Estimates, from a fitted model

For each compound: ML-estimated enthalpy of formation from the elements [eV/atom]; ML-estimated melting point [K]; ML-estimated volume per atom [Å^3]; ML-estimated Debye θ [K]; ML-estimated total thermal conductivity [W/(m K)]
EuI3 (P6_3/m) -1.51 830 39.5 120 0.94
AgCa2O2 -2.37 1661 15.73 380 3.77
Cl3RbZn -1.84 596 28.2 170 0.72
Pt5V (Cmmm) -0.22 1711 14.67 280 23.3
GdMn3 -0.14 1429 17.34 290 4.37
Ce3In2 -0.52 1357 30.8 170 1.36
La3Si11 -0.42 1475 19.65 410 21.7
Ge4Zr5 -0.95 2297 18.92 380 10.2
Cl2I3ScZn -1.44 712 34.1 140 0.87
AgGdO2 -2.42 1987 17.10 260 4.71
As3B4Ba2F34Tl3 -2.75 499 15.54 180 0.82
CeLi2 0.01 668 26.9 190 12.5
Zr0.891Hf0.009Fe6Sn6 -0.13 1394 16.77 360 4.82
As3ErK2Li4 -0.88 1305 22.5 280 2.04
Al2Fe3Ge3O12 -2.23 1689 10.03 610 4.10
O8Ru3Ti -1.62 1701 10.55 570 11.9
EuNb2O6 -3.14 1820 12.90 430 2.43
Al8CdO13 -3.28 1950 9.72 740 6.4
H2K4O4Sr -1.77 908 16.96 280 1.86
Ge7P9 -0.09 1047 20.6 370 8.9
BaW6 0.16 2762 18.50 270 21.9
BiAg3S3 -0.21 840 22.1 130 0.284
C3Zr5 -0.93 2804 15.84 480 25.1
GaPd3 -0.51 1452 14.44 300 38.7
Cl7Ga2Rb (Pnma) -1.61 439 29.4 160 0.79
Pd2N6 (P21/c) 0.64 658 12.91 270 19.0
Br4Hf -1.58 685 32.7 120 0.90
BiCd 0.01 454 30.1 120 10.2
As2Ca3 -1.28 1797 28.2 300 2.84
Y4Ge (P63/mmc) -0.51 1664 28.9 270 2.52
CsVZnO4 -2.31 1231 18.13 260 1.62
SiZn2 -0.06 991 17.36 410 8.5